Machine-learning estimates for materials that may not exist (not first-principles results):

We ran ML-r2SCAN+rVV10 on amorphous Te82Mo18 oxide (remark: a learned potential made the glass) and found that its ΔE_f is -1.3 eV atom⁻¹.